ML-r²SCAN predicts that Zr in Ag at 500 K has a GB segregation free energy of -0.2 eV. ML-r²SCAN gives H in Ir at 650 K a GB segregation free energy of -0.6 eV.